Predictions of a model fitted to DFT.

We ran ML-r²SCAN+rVV10 on Ba₂TbInH₁₃C₁₃S₆ (#1) and found that its bulk modulus B0 is 29.2 GPa. We ran ML-r²SCAN on Au1 Ga4 P1 (#123) and found that its bulk modulus B0 is 84 GPa. We ran ML-r²SCAN+rVV10 on Mg1 Se2 Te2 Tl2 (#14) and found that its bulk modulus B0 is 23.6 GPa. When Ge2 Pd1 Pt3 (#123) is calculated with ML-r²SCAN, the bulk modulus B0 is 193 GPa.